# Properties predicted by machine learning for materials that may not exist

ML-r2SCAN gives TiAgPtAu (Pmmm) an ω<sub>p</sub>,max of 4.49 eV. ML-r2SCAN predicts that Co<sub>14</sub>NiSb (Amm2) has an ω<sub>p</sub>,max of 4.72 eV. ML-r2SCAN gives IrGa<sub>4</sub>In<sub>6</sub>MgSr<sub>2</sub> (Pma2) an ω<sub>p</sub>,max of 4.56 eV. ML-r2SCAN gives Hf<sub>12</sub>As<sub>3</sub>Bi (Pmmm) an ω<sub>p</sub>,max of 2.99 eV. ML-r2SCAN predicts that InCu<sub>2</sub>CaSi (P4/nmm) has an ω<sub>p</sub>,max of 6.16 eV. ML-r²SCAN+rVV10 predicts that Sn<sub>2</sub>BaP<sub>2</sub> (R-3m) has an ω<sub>p</sub>,max of 0.72 eV. ML-r2SCAN predicts that RhPt<sub>3</sub>Ni<sub>2</sub>Ga<sub>3</sub>Nb<sub>3</sub> (Pnma) has an ω<sub>p</sub>,max of 2.80 eV. ML-r2SCAN gives LuPt2In (P63/mmc) an ω<sub>p</sub>,max of 5.23 eV. ML-r2SCAN gives RhTi<sub>2</sub>Ge<sub>2</sub> (P4/mbm) an ω<sub>p</sub>,max of 2.52 eV. ML-r²SCAN+rVV10 predicts that AgCaAs<sub>2</sub> (Cmcm) has an ω<sub>p</sub>,max of 7.19 eV. ML-r2SCAN predicts that Sc<sub>6</sub>SbSe<sub>4</sub> (Cmcm) has an ω<sub>p</sub>,max of 2.34 eV. ML-r2SCAN gives InZnBi<sub>4</sub>Co<sub>2</sub> (R-3m) an ω<sub>p</sub>,max of 4.15 eV. ML-r2SCAN predicts that Sc<sub>3</sub>Ge<sub>2</sub>Ga (P4/mmm) has an ω<sub>p</sub>,max of 4.49 eV. ML-r²SCAN+rVV10 predicts that Ga<sub>3</sub>ZnTi<sub>3</sub>Hf<sub>9</sub>N<sub>4</sub> (P6<sub>3</sub>/mmc) has an ω<sub>p</sub>,max of 2.86 eV. ML-r2SCAN predicts that SrPd2AuSi (P4/nmm) has an ω<sub>p</sub>,max of 4.81 eV. ML-r2SCAN gives Au<sub>2</sub>FeY<sub>5</sub>N (Cmc2<sub>1</sub>) an ω<sub>p</sub>,max of 2.08 eV. ML-r2SCAN gives Ga<sub>2</sub>CuPt<sub>4</sub>Au (P4/mmm) an ω<sub>p</sub>,max of 7.13 eV. ML-r2SCAN predicts that Au<sub>11</sub>PtCo<sub>2</sub>GaSr (Cmmm) has an ω<sub>p</sub>,max of 3.90 eV. ML-r2SCAN gives ZrCo<sub>2</sub>Pt<sub>2</sub> (P4/mbm) an ω<sub>p</sub>,max of 3.73 eV. ML-r2SCAN gives Zr2SiAl3 (P63/mmc) an ω<sub>p</sub>,max of 3.50 eV. ML-r2SCAN predicts that Y2Ba2Si2N (C2/m) has an ω<sub>p</sub>,max of 2.13 eV. ML-r2SCAN gives Mn<sub>3</sub>Ti (P3m1) an ω<sub>p</sub>,max of 1.18 eV. ML-r2SCAN predicts that Mg5ScCu2Pt2 (Pc) has an ω<sub>p</sub>,max of 4.65 eV. ML-r2SCAN predicts that In<sub>21</sub>Ti<sub>8</sub>Sr<sub>14</sub>N<sub>21</sub> (P4<sub>2</sub>/nmc) has an ω<sub>p</sub>,max of 3.94 eV. ML-r2SCAN gives NiHg2 (I4/mmm) an ω<sub>p</sub>,max of 6.11 eV. ML-r2SCAN predicts that Zn<sub>5</sub>Hf<sub>3</sub> (Cmcm) has an ω<sub>p</sub>,max of 3.52 eV. ML-r2SCAN predicts that Ni<sub>4</sub>Al<sub>5</sub>Mg<sub>5</sub>La<sub>2</sub> (P3<sub>1</sub>21) has an ω<sub>p</sub>,max of 2.92 eV. ML-r2SCAN predicts that Sc8Nb8FeRh (P4mm) has an ω<sub>p</sub>,max of 3.40 eV. ML-r2SCAN gives Rh4AgCaGa2 (P4/mmm) an ω<sub>p</sub>,max of 4.73 eV. ML-r2SCAN gives Cu<sub>4</sub>Mg<sub>3</sub>Y<sub>2</sub> (C2/m) an ω<sub>p</sub>,max of 4.56 eV. ML-r2SCAN gives Sc<sub>3</sub>Cr<sub>2</sub>N<sub>4</sub> (C2/m) an ω<sub>p</sub>,max of 2.51 eV. ML-r2SCAN predicts that Ni2Ir13 (P-1) has an ω<sub>p</sub>,max of 5.03 eV.